Machine-learning estimates (not calculations).

According to an ML model of a learned potential, a-La₂O₃-SiO₂ (molar ratio 49.3:50.7) has a specific mass of 5.20 g cm⁻³.
At the ML model of a learned potential level, a-Se₆₁O₂₂As₁₀Ga₇ shows a specific mass of 4.04 g cm⁻³.
According to an ML model of a learned potential, a-Si₀.₅₄Ti₀.₄₆O₁.₅₃N₀.₃₁ has a specific mass of 3.10 g cm⁻³.
At the ML model of a learned potential level, amorphous As61Al39 oxynitride with 18% N shows a specific mass of 3.66 g cm⁻³.
At the ML model of a learned potential level, a-Te₅₀Ge₂₈Se₂₂ shows a specific mass of 4.93 g cm⁻³.
At the ML model of a learned potential level, amorphous Al68Sr27Ta5 oxide shows a specific mass of 3.68 g cm⁻³.
According to an ML model of a learned potential, amorphous Sb61Te3Ga36 has a specific mass of 5.55 g cm⁻³.
At the ML model of a learned potential level, amorphous Al78Si22 oxide shows a specific mass of 2.77 g cm⁻³.
At the ML model of a learned potential level, amorphous Al68Y32 oxide shows a specific mass of 3.76 g cm⁻³.
According to an ML model of a learned potential, a-Si₀.₅₆Al₀.₄₄O₁.₃₂N₀.₃₁ has a specific mass of 2.65 g cm⁻³.
According to an ML model of a learned potential, a-Mg₀.₃₉Ta₀.₃₈Al₀.₂₃O₀.₉₅N₀.₄₉ has a specific mass of 5.60 g cm⁻³.
At the ML model of a learned potential level, a-Si₀.₆₄Y₀.₂Al₀.₁₆O₁.₀₉N₀.₄₉ shows a specific mass of 3.25 g cm⁻³.
At the ML model of a learned potential level, a-Mg₀.₄₄Si₀.₂₈Y₀.₂₈O₀.₇₁N₀.₄₇ shows a specific mass of 3.72 g cm⁻³.
According to an ML model of a learned potential, amorphous As58Al37Y5 oxynitride with 40% N has a specific mass of 3.95 g cm⁻³.
According to an ML model of a learned potential, a-Sb₅₈Al₄₂ has a specific mass of 4.81 g cm⁻³.
At the ML model of a learned potential level, a-Si₀.₄₈Ta₀.₃₂Al₀.₂O₁.₀₃N₀.₆₉ shows a specific mass of 4.70 g cm⁻³.